Machine-learning estimates, not calculations

CoPt (100)/LaGa2 (0001) junction
functional: ML-estimated r²SCAN+rVV10
ideal work of separation: 3.88 J m-2